According to ML-r²SCAN+rVV10, SrBeSn2S4 (P2/m) has a formation energy per atom of -1.0 eV per atom.
At the ML-r²SCAN+rVV10 with HSE06 band edges level, Rh(110)/1L BiOI (remark: this method failed a lab check) shows a φBn of -0.4 eV.